Estimates for ideal, clean interfaces

## Hf$_{5}$Al$_{3}$N(0001) [P6$_{3}$/mcm]/CdS(10-10) [P6$_{3}$mc]
ML-predicted r2SCAN+rVV10 results
remark: this method failed a lab check: work of separation
ideal work of separation: 2.28 J/m²

## WTe$_{2}$(001) [Pmn2$_{1}$]/Dy(0001) [P6$_{3}$/mmc]
ML-predicted r2SCAN+rVV10 results
ideal work of separation: 1.73 J/m²

## TiAl$_{3}$(112) [I4/mmm]/Bi(01-12) [R-3m]
ML-predicted r2SCAN+rVV10 results
ideal work of separation: 1.5 J/m²

## Fm-3m Na2Se(110) on I-42m Cu2HgSiTe4(110)
ML-predicted r2SCAN+rVV10 results
ideal work of separation: 0.67 J/m²

## FeAl$_{3}$Si$_{2}$(110) [Pbcn]/Ta(110) [Im-3m]
ML-predicted r2SCAN+rVV10 results
ideal work of separation: 3.81 J/m²

## SrNb$_{4}$O$_{6}$(001) [P4/mmm]/TbAs(100) [Fm-3m]
ML-predicted r2SCAN+rVV10 results
ideal work of separation: 1.68 J/m²

## Fm-3m Au(111) on P-3m1 ThCu2P2(0001)
ML-predicted r2SCAN+rVV10 results
remark: this method failed a lab check: work of separation
ideal work of separation: 1.6 J/m²

## R-3m Pt3Te4(0001) on P-62m TaN(10-11)
ML-predicted r2SCAN+rVV10 results
ideal work of separation: 1.08 J/m²

## ZrGe$_{2}$(001) [Cmcm]/RuAl(110) [Pm-3m]
ML-predicted r2SCAN+rVV10 results
ideal work of separation: 3.34 J/m²

## MgAg(110) [Pm-3m]/Nb$_{3}$Si$_{2}$(100) [P4/mbm]
ML-predicted r2SCAN+rVV10 results
ideal work of separation: 2.34 J/m²

## P21/m Nb2Se3(10-1) on I41md NbAs(101)
ML-predicted r2SCAN+rVV10 results
ideal work of separation: 0.77 J/m²

## Ca$_{2}$Pt$_{3}$O$_{8}$(0001) [R-3m]/Tl$_{2}$O(0001) [R-3m]
ML-predicted r2SCAN+rVV10 results
ideal work of separation: 0.49 J/m²